Machine-learning estimates, not calculations

ML-predicted r2SCAN+rVV10 gives Pnma NdScO3(001) on Fm-3m Li2S(110) a work per unit area to separate the interface into two free surfaces of 1.3 J m-2.